Machine-learning estimates, not calculations

formula & space group & system & method & binding energy with pair and constituents neutral [eV] \\
\hline
HfO2 & Pca21 & Fe on Hf's site next to a vacancy of O & surrogate HSE06 & 4.58 \\